According to ML-r²SCAN+U, Ni2Mn3TiNb6O24 (P1, #1) has a ∂Eg/∂p of -10 meV/GPa.
At the ML-r²SCAN+rVV10 level, Ba2LaAlS5 (P-1) shows a K/μ of 1.91.
According to ML-r²SCAN+U+rVV10, VIn2Br5Cl (Fmm2, #42) has a predicted smallest valence-to-conduction band separation at the same k-point of 1.48 eV.
At the ML-r²SCAN level, Co2In3Ho4Si2 (Pnma, #62) shows a B of 82 GPa.
According to ML-r²SCAN, SnAgTa2Mg2Sr (Fm-3m, #225) has an imaginary part of the interband dielectric function at 1.5 eV of 22.4.
According to ML-r²SCAN, Nb2Ca2O7 (Cmc21, #36) has a volume per atom of 13.1 Å³ per atom.
According to ML-r²SCAN with HSE06 band edges, Zn_{Y} in Sn2NpYCaF13 (P-1, #2) (at the allowed chemical potentials that minimize its formation energy) (remark: further charges may be stable) has a ΔEf(q = -1) with the Fermi energy at the VBM of 2.52 eV.
At the ML-r²SCAN+rVV10 level, NpBa2Tl3S6 (Immm, #71) shows an elastic constant C44 of 15.2 GPa.
According to ML-r²SCAN, AlNi2Zr2 (Immm, #71) has an imaginary permittivity ε″ at 633 nm of 19.1.
According to ML-r²SCAN, Sn4Pd3InCa2 (P-4m2, #115) has an imaginary part of the interband dielectric function at 1.25 eV of 17.0.
According to ML-r²SCAN, SnTa8K8Ge7O40 (P-1, #2) has an elastic constant C66 of 55.2 GPa.
At the ML-r²SCAN level, Sc3Ge (Cmcm) shows a g(EF) of 0.636 per eV per atom.
According to ML-r²SCAN, Hf9Y6SbS7 (Pmm2, #25) has a B of 106 GPa.
At the ML-r²SCAN level, Y3Zr2Bi6Ir4Ru3 (I-42d) shows an average phonon frequency ⟨ω⟩ of 129 1/cm.
At the ML-r²SCAN level, Al2Ga4Ag2Mg3 (P-3m1, #164) shows a real permittivity ε′ at 633 nm of -1.6.
At the ML-r²SCAN level, Mg23Y6P (Fm-3m, #225) shows an imaginary part of the interband dielectric function at 0.5 eV of 110.
According to ML-r²SCAN+rVV10, In2CdSe4(100) surface (I-4, #82) has an ESS − EV (filled surface states) of 0.479 eV.
At the ML-r²SCAN level, Co10AsP4 (R-3m, #166) shows a spectral width of the indefinite-permittivity range of 0.000 eV.
According to ML-r²SCAN, ReLiO4 (I41/a, #88) has an infrared intensity IIR of the strongest IR-active phonon of 1181 km/mol.
At the ML-r²SCAN level, ScNbCo4 (F-43m) shows an imaginary part of the interband dielectric function at 1.5 eV of 38.0.
According to ML-r²SCAN, Y3InCo3 (Immm) has a spin polarisation at the Fermi level of -6 %.
According to ML-r²SCAN+rVV10, NiMn3Se3S2 (P63/mmc, #194) has a spin polarisation at the Fermi level of 89 %.
According to ML-r²SCAN+rVV10, I-43m Pd16S7(110) on Fm-3m TiN(100), fit 2 has a contact potential difference Φ(film) − Φ(substrate) of 2.09 eV.
According to ML-r²SCAN+rVV10 shifted to the HSE06 gap, TlInTe3 (P21/c, #14) has a birefringence value (Δn) at λ = 589 nm of 0.69.
At the ML-r²SCAN level, Hf2ZrSc3Zn4Au8 (P4/mmm) shows a ΔHf (incl. SOC) of -0.62 eV/atom.
At the ML-r²SCAN+SOC level, Ga2S5 (I4/m) shows an Eg (r2SCAN+SOC) of 2.24 eV.
At the ML-r²SCAN level, Co7W (P-6m2, #187) shows a minimum plasma frequency of 3.17 eV.
At the ML-r²SCAN level, NbCuZnAl (Pmmm) shows a solar absorptance of an opaque sample of 50.3 %.
At the ML-r²SCAN level, GaIn4AlZr10 (P3m1, #156) shows an average phonon frequency ⟨ω⟩ of 147 1/cm.
According to ML-r²SCAN, YPd5Si2 (Immm) has a cohesive energy of 5.10 eV/atom.
According to ML-r²SCAN with HSE06 band edges, interstitial Sn in Mg2SnO4 (P4122) (in the growth that favours it most) (remark: further charges may be stable) has a ΔEf(q = +2) with the Fermi energy at the VBM of -2.22 eV.
According to ML-r²SCAN, SnAlHf4C2 (P-6m2, #187) has a vt of 3.17 km s⁻¹.